Machine-learning estimates, not calculations

* B2 PrCd(100)/tetragonal YSi2(001): ML-r2SCAN+rVV10 ideal work of separation 2.6 J m⁻²
* cubic MgPd(110)/tetragonal NbPd3(101): ML-r2SCAN+rVV10 ideal work of separation 3.4 J m⁻²
* L12 TmIn3(110)/antifluorite Rh2P(110): ML-r2SCAN+rVV10 ideal work of separation 2.7 J m⁻²
* orthorhombic Zr3AlN(001)/trigonal MgBe2N2(0001): ML-r2SCAN+rVV10 (remark: this method failed a lab check: work of separation) ideal work of separation 1.1 J m⁻²